Estimates, from a fitted model

Columns: ML-estimated enthalpy of formation ΔH_f [eV/at.]; ML-estimated Debye temperature θ_D [K]; ML-estimated volume per atom [Å³]; ML-estimated total thermal conductivity [W/(m K)]; ML-estimated melting point [K]
Ca$_{3}$WS$_{6}$ is -1.61, 270, 23.8, 1.63, 1500
Ce4Si3O12 is -3.63, 460, 13.25, 3.12, 2200
rhombohedral SiIN (R3m) is -0.78, 240, 23.9, 6.1, 1000
K2ZnO2 is -1.60, 310, 17.80, 2.47, 1100
neodymium digermanate is -2.90, 430, 13.26, 2.21, 1700
Cs2RbYSiCl10 is -2.20, 160, 31.2, 0.437, 800
Y$_{2}$Zr is -0.06, 250, 29.4, 12.2, 1600
AgIn5S7 is -0.65, 230, 23.0, 2.17, 1200
FeRu2Tl is 0.21, 250, 15.14, 13.3, 1400
Na$_{2}$ZnCoF$_{7}$ is -2.63, 380, 12.30, 1.95, 1000
MnInRu2 is -0.09, 350, 15.06, 14.9, 1800
dithallium triselenide is -0.23, 130, 28.1, 0.54, 650
hexagonal ZrTe$_{0.98}$Se$_{0.02}$ (P$\bar{6}$m2) is -1.05, 330, 23.6, 5.4, 2200
HgI$_{8}$Tb$_{2}$ is -1.22, 110, 40.8, 0.411, 790
LiYb$_{2}$IBr$_{6}$ is -1.94, 140, 31.0, 0.72, 850
Tb$_{2}$HgSe$_{2}$I$_{2}$Cl$_{2}$ is -1.67, 140, 31.1, 0.69, 1100
HfF2 is -3.06, 310, 12.95, 6.8, 1500
Zr0.9Mg0.1Br2.87 is -1.64, 160, 30.7, 0.89, 860
PbCO$_{4}$ is -1.13, 260, 12.94, 4.32, 880
HgTe$_{6}$Br$_{13}$ is -0.37, 120, 34.2, 0.52, 510
bromine(I) oxide is -0.01, 140, 25.0, 1.73, 320
Y$_{0.5}$Se$_{0.5}$O$_{2}$ is -2.32, 430, 13.18, 4.93, 1500
cesium tetrafluoridobromate(III) is -1.71, 140, 20.7, 0.57, 440
NaMg is 0.02, 250, 30.0, 62, 540